These calculated values have been blurred a little, so none is exact

## alpha-Al2O3 (R-3c), Ca_Al-Si_Al pair
approximate HSE06 results
energy gain upon Ca_Al(+1) + Si_Al(+1) → Ca_Al–Si_Al(+2): 0.32 eV